Estimated by a model fitted to DFT

When the first-neighbour pair formed by Ta substituting for Hf and one Re atom in place of a host Hf atom in polar orthorhombic HfO2 is calculated with estimated HSE06 (remark: shallow levels aren't counted), the +1/0 thermodynamic level (from VBM) is 4.35 eV.
When As on O's site next to C on O's site in α-quartz SiO2 [P3221] is calculated with surrogate HSE06 (remark: shallow levels aren't counted), the +1/0 level relative to the VBM is 3.4 eV.
When a complex of Fe substituting for Ga and the Cr interstitial at nearest-neighbour separation in beta-Ga2O3 [C2/m] is calculated with ML-HSE06 (remark: shallow levels aren't counted), the energy of the +3/+2 transition above the valence band top is 1.36 eV.
When the nearest-neighbour configuration of an extra Cu atom between lattice sites and one Cu atom in an interstitial position in corundum (Al2O3) is calculated with ML-estimated HSE06 (remark: shallow levels aren't counted), the transition level above valence band (+4/+3) is 2.1 eV.